{"compound": "Sr4Ca2Ga6O15", "space_group": "I41/acd", "method": "ML-r2SCAN", "Tr(κL)/3 of the isotopically pure material at room temperature (BTE, r2SCAN functional) [W m-1 K-1]": 1.73}